| Compound | Symmetry | Functional | Predicted band gap Eg [eV] |
|---|---|---|---|
| triclinic CdNa2Se2SnTe2 | P1 | ML-hybrid DFT (HSE06) | 1.97 |
| rhombohedral Mo2O11Sb2 | R32 | ML-DD-r²SCANH with spin-orbit coupling | 5.88 |
| Ba2Na3Ti3S30 | P1 | ML-hybrid DFT (HSE06) | 1.70 |
| trigonal AsCsGaH | P3m1 | ML-hybrid DFT (HSE06) | 1.60 |
| tetragonal Ba2Mn2Ni2O12Re | P-4m2 | ML-hybrid DFT (HSE06) | 1.59 |
| trigonal In5IrLa3O14 | P321 | ML-hybrid DFT (HSE06) | 1.87 |
| orthorhombic BiRbTe3Zn | Cmcm | ML-hybrid DFT (HSE06) | 1.02 |
| SnSi2Se6 | C2/c | ML-hybrid DFT (HSE06) | 1.93 |
| C3H11N11O3 | P-1 | ML-hybrid DFT (HSE06) | 4.14 |
| rhombohedral LiO6Sr3Ta | R-3c | ML-hybrid DFT (HSE06) | 5.44 |
| tetragonal Co2F6Os | P4_2/mnm | ML-hybrid DFT (HSE06) | 2.80 |
| double perovskite Ca3O6W | - | ML-hybrid DFT (HSE06) | 4.69 |
| triclinic Br4Cl9NW2Zn2 | P-1 | ML-hybrid DFT (HSE06) | 1.97 |
| Ba6Sr2InFe5O17 | P1 | ML-hybrid DFT (HSE06) | 3.67 |
| tetragonal AgCu4Sc5 | P4/mmm | ML-hybrid DFT (HSE06) | 0.00 |
| HfH4 | C2/c | ML-hybrid DFT (HSE06) | 0.82 |